Estimated by a model fitted to DFT

bixbyite Sc2O3, Ga_Sc-Be_i pair / ML-estimated HSE06 (remark: shallow levels aren't counted) / ε(+2/0) referenced to the valence band edge 4.34 eV
α-quartz SiO2 [P3221], As_O-Ca_Si pair / surrogate HSE06 (remark: shallow levels aren't counted) / -1/-2 ionization level above the VBM 5.71 eV